Estimates, from a fitted model

For each compound: ML-estimated optical refractive index; ML-estimated highest phonon frequency [cm⁻¹]; ML-estimated thermal conductivity [W/(cm K)]; ML-estimated volume per atom [Å³]; ML-estimated formation energy [eV atom⁻¹]
Ca3Fe2Ge3S12 2.34 440 0.016 22.3 -1.1
Gd2ZnSO7 1.85 1100 0.017 12.31 -2.8
V2ZnPd3Cl2O8 (space group Ibam) 2.31 880 0.029 14.89 -1.5
CsNbO9Se2 1.79 1000 0.016 16.82 -1.6
Te2In2WO10 2.18 880 0.016 13.43 -1.7
PbSn2Si2O8 1.98 1000 0.023 14.38 -2.3
CuPdF4 1.71 540 0.033 12.63 -1.7
Mg0.035Zr0.035Al0.8928Zn0.0372N 2.16 830 0.13 10.74 -1.6
Y4Si3Br6O9 1.84 1000 0.027 19.14 -3.0
La3HWO8 2.04 1600 0.016 14.10 -3.1
Ba7Fe6Co2O19 2.24 690 0.024 14.12 -2.3
CaMgGe2O6 1.78 880 0.054 11.73 -2.6
BaSnCl4 1.94 250 0.0052 29.1 -2.0
RbP3Se2O12 1.70 1200 0.018 14.12 -1.9
Sr2MoO5 1.96 890 0.019 14.79 -2.8
CdSe0.64S0.36 2.46 280 0.051 26.9 -0.75